Surrogate-model predictions

rhombohedral perovskite LaAlO3, (As_Al–Va_La) defect complex by estimated hybrid DFT (HSE06) (remark: shallow levels aren't counted) -> E_CBM - E(+1/+2) 5.05 eV
GaN, (Cd_Ga–O_i) defect complex by ML-hybrid DFT (HSE06) (remark: shallow levels aren't counted) -> E_CBM - E(0/+1) 2.84 eV
hexagonal La2O3 [P-3m1], (Cl_O–Ga_La) defect complex by ML-estimated hybrid DFT (HSE06) (remark: shallow levels aren't counted) -> E_CBM - E(+1/+3) 4.72 eV
m-HfO2, (In_Hf–K_i) defect complex by ML-predicted hybrid DFT (HSE06) (remark: shallow levels aren't counted) -> E_CBM - E(-2/0) 0.14 eV
baddeleyite (ZrO2), (S_O–F_i) defect complex by ML-estimated hybrid DFT (HSE06) (remark: shallow levels aren't counted) -> E_CBM - E(+1/+3) 3.61 eV
2H-MoS2 [P63/mmc], Li on Mo's site next to interstitial C by estimated hybrid DFT (HSE06) (remark: shallow levels aren't counted) -> E_CBM - E(-1/0) 0.92 eV
β-Si3N4, complex of Zr on the Si site and the vanadium interstitial by ML-hybrid DFT (HSE06) (remark: shallow levels aren't counted) -> E_CBM - E(+1/+2) 3.7 eV
C-type Sc2O3, (Va_Sc–Mn_i) defect complex by estimated hybrid DFT (HSE06) (remark: shallow levels aren't counted) -> E_CBM - E(-2/-1) 1.8 eV
4H-SiC, (S_C–S_C) defect complex by ML-hybrid DFT (HSE06) (remark: shallow levels aren't counted) -> E_CBM - E(0/+1) 0.32 eV
Si2N2O [Cmc21], Ni on Si's site next to a vacancy of Si by surrogate hybrid DFT (HSE06) (remark: shallow levels aren't counted) -> E_CBM - E(-5/-4) 2.09 eV
bixbyite In2O3, (Li_In–P_In) defect complex by ML-predicted hybrid DFT (HSE06) (remark: shallow levels aren't counted) -> E_CBM - E(+1/+2) 1.97 eV
2H-WSe2 [P63/mmc], (Ga_W–N_i) defect complex by ML-predicted hybrid DFT (HSE06) (remark: shallow levels aren't counted) -> E_CBM - E(-2/-1) 0.04 eV